The numbers that follow are not calculations or measurements: all are machine-learned estimates of what the specified method would give. Some random noise has been added.

The entry for the Na_i defect where ScCo meets SiGe(001) (remark: an idealized interface) records the ML-r2SCAN solute segregation energy (energy with the dopant at its preferred interface site less that with it in the semiconductor) as -1.52 eV.
As for an interstitial Pt atom at the amorphous HfO2/Si3Ge(001) interface (remark: an idealized interface; a learned potential made the glass), the best-site segregation energy with ML-r2SCAN comes out at -1.0 eV.
Our ML-r2SCAN estimate of the dopant segregation energy (best interface site relative to the semiconductor interior, negative if the interface is preferred) for an extra Li atom between lattice sites at the buried interface of TiSb-covered Si(001) (remark: an idealized interface) is -0.4 eV.
Note that the ML-r2SCAN interface segregation energy (referenced to the dopant inside the semiconductor, negative if the best interface site attracts it) for interstitial W placed at the Ru-on-Si(111) interface (remark: an idealized interface) is -2.1 eV.
